a-Zr77Ta23 (at.%, ρ = 3.126 g/cm³) by ML-r²SCAN+rVV10 (remark: a learned potential made the glass) => E-modulus 123 GPa